We used a machine-learned model to estimate what the named method would give for every value below; these are not calculations or measurements. Some random noise has been added.

Evaluating the binding energy of the complex (neutral pair from neutral constituents, positive if bound) for the (H_O + F_i) complex in C-type scandia with ML-predicted DFT-HSE06 gives 2.0 eV.
Going by ML-predicted r2SCAN+rVV10, the interfacial work of separation for Cd(0001) bonded to B-terminated AlB2(0001) with manganese at 0.86 monolayer coverage in between (remark: this method has passed no lab check, and failed one on pairs that react) should be 2.1 J/m^2.
Note that the ML-predicted DFT-r2SCAN segregation energy (negative when the best interface site is more stable than a site inside the semiconductor) for the Co_i defect at the interface of In (body-centred tetragonal) on Si(110) (remark: an idealized interface) is -1.31 eV.
Evaluating the complex binding energy (neutral pair from neutral constituents, energy released on pairing) for a pair made of Co at the Ge position and Se at the O position (Co_Ge–Se_O) in α-quartz germania (#152) with ML-predicted DFT-HSE06 gives 1.8 eV.
Next is Sb on C's site next to interstitial Ru in 3C-SiC (F-43m), where ML-predicted DFT-HSE06 puts the pair binding energy (positive if bound) for neutral pair from neutral constituents at 0.1 eV.
ML-predicted DFT-HSE06 | the nearest-neighbour configuration of an added carbon atom on top of the layer and magnesium at a site normally held by Te in ML MoTe2 | binding energy (cost of moving the two defects far apart, all species neutral) | 2.2 eV
Modelling Co(0001)/BaO(001) with a sheet density of 5.3e14 hydrogen atoms per cm² between film and substrate (remark: this method failed a lab check: a work of adhesion's change between two substrates) with ML-predicted r2SCAN+rVV10, one finds that the relaxed separation energy per unit area is 1.06 J/m^2.
ML-predicted DFT-HSE06 predicts the stepwise interstitial binding energy for the defect in silicon (Si) made by adding an interstitial molybdenum atom to the vacancy-centred Sn2V cluster (remark: all defects neutral) to be 2.5 eV.
The ML-predicted DFT-HSE06 interstitial trapping energy (energy before capture minus energy after, neutral charge states throughout) for the complex formed when sulfur at an interstitial site joins a complex of one vacancy and four Ge on adjoining lattice sites in Si is about 4.3 eV.
Estimated solute segregation energy (energy with the dopant at its preferred interface site less that with it in the semiconductor) for indium at a site normally held by Si at the junction of TiPt3 and Si(100) (remark: an idealized interface) (ML-predicted DFT-r2SCAN): -1.10 eV.
Turning to the boron interstitial at the Si(111) face beneath a layer of Cu (remark: an idealized interface), the ML-predicted DFT-r2SCAN interfacial dopant segregation energy amounts to about -2.62 eV.
The ML-predicted DFT-r2SCAN number for the relaxed work of separation (impurity left on the energetically preferred surface) of the Cu(111)-on-HfN(001) interface carrying 7.8 atoms/nm² of boron (remark: not checked against measurements) is 3.1 J/m^2.
The short answer is that the ML-predicted r2SCAN+rVV10 relaxed film-substrate work of separation for Ta2C(01-12) coated with Zn(0001), with 2.2 nitrogen atoms per square nanometre at the boundary (remark: this method has passed no lab check, and failed one on pairs that react) is about 2.4 J/m^2.
For a vacancy with three C on neighbouring lattice sites in diamond cubic Si (Fd$\bar{3}$m, #227) after capturing an interstitial platinum atom (remark: all defects neutral), the ML-predicted DFT-HSE06 binding energy of the added interstitial is 3.02 eV.
The ML-predicted DFT-HSE06 result for the pairing energy for neutral pair from neutral constituents (positive = bound) of a fluorine-on-germanium substitution next to an yttrium-on-germanium substitution in zinc-blende SiGe (F-43m, ordered alloy structure) is 3.3 eV.
The ML-predicted DFT-r2SCAN prediction for the interfacial segregation energy of magnesium substituting for Si placed at the Zr5Pb3-on-Si(100) interface (remark: an idealized interface) is -2.29 eV.
Here the binding energy (positive if they attract) (between neutral defects) for a pair made of a Na dopant on a Ge site and a Bi dopant on a Si site in zinc blende SiGe (ordered arrangement of the alloy atoms) is given by ML-predicted DFT-HSE06 as 2.68 eV.
For a system consisting of an interface between Ca5Si3 and Ge(100) containing substitutional boron (remark: an idealized interface), the ML-predicted DFT-r2SCAN best-site segregation energy is -0.61 eV.
